According to ML-r2SCAN+rVV10 shifted to the HSE06 gap, NbS2Cl2 (No. 12) has a birefringence (λ = 589 nm) of 0.26.